According to ML-DFT-HSE06, K₂O₇Se₂ in C2/c, No. 15 has an electronic permittivity of 2.38.
According to ML-PBE0, BaO₃₁Sn₁₅ in P1, No. 1 has an electronic permittivity of 3.73.
At the ML-DFT-HSE06 level, LuBiO4 in I41/a shows an electronic permittivity of 5.09.
According to ML-DFT-r2SCAN, CCuKO₃ in C2/m, No. 12 has an electronic permittivity of 2.85.
At the ML-DFT-HSE06 level, CaS₄Zn₃ in Cm, No. 8 shows an electronic permittivity of 4.74.
At the ML-DFT-HSE06 level, KLaW2O8 in C2/c shows an electronic permittivity of 3.75.
According to ML-r2SCAN and HSE06, Ag₂F₈RuZn in P2/m, No. 10 has an electronic permittivity of 2.80.
At the ML-r2SCANh level, CaF₂O₄WZn in P2/c, No. 13 shows an electronic permittivity of 3.43.
According to ML-DFT-r2SCAN, BH₆Li₂N in R3̄, No. 148 has an electronic permittivity of 2.33.
According to ML-DFT-r2SCAN, KNaLaAlGe6O16 in Cc has an electronic permittivity by r2SCAN of 2.87.
At the ML-DFT-r2SCAN level, O₁₅Sb₄Sr₅ in P3̄c1, No. 165 shows an electronic permittivity of 3.78.
At the ML-r2SCAN+U and HSE06 level, Co₃Cu₃O₁₆Te₂ in P1, No. 1 shows an electronic permittivity of 7.62.
At the ML-r2SCAN and PBEsol+U level, GaO₄Ru in P2₁/c, No. 14 shows an electronic permittivity of 13.7.
According to ML-DFT-HSE06, Ca₂MoO₅ in C2, No. 5 has an electronic permittivity of 3.29.
At the ML-DFT-r2SCAN level, Li2HgBr4 in Fd-3m shows an electronic permittivity by r2SCAN of 3.95.
At the ML-DFT-r2SCAN level, Cd₂HgS₅Sr₂ in I4̄m2, No. 119 shows an electronic permittivity by r2SCAN of 5.74.
At the ML-DFT-HSE06 level, B12H8Br2MnP4 in Pnnm shows an electronic permittivity of 3.69.
According to ML-DFT-r2SCAN, LaSbO4 in P-1 has an electronic permittivity by r2SCAN of 3.99.
At the ML-DFT-r2SCAN level, Na2CdF4 in Fd-3m shows an electronic permittivity of 2.02.
At the ML-DFT-HSE06 level, PaAsSe5 in C2/c shows an electronic permittivity of 8.9.
According to ML-r2SCAN+U and HSE06, AsMg₂O₆Ta in R3, No. 146 has an electronic permittivity of 3.87.
According to ML-DFT-r2SCAN, Rb8BaHf4Mg3O8F16 in P-1 has an electronic permittivity of 2.63.
According to ML-DFT-HSE06, Bi₃Cl₅O₁₀Po₄ in C2/m, No. 12 has an electronic permittivity of 5.23.
At the ML-DFT-HSE06 level, defect chalcopyrite In₂Te₄Zn shows an electronic permittivity of 8.3.